Formula, Space group, Case, Method, WF [eV]
MgAuIn, Pnma, (100) face, ML-DFT-r2SCAN, 3.65
Ca2AgGa3, P63/mmc, (0001) surface, ML-DFT-r2SCAN, 2.57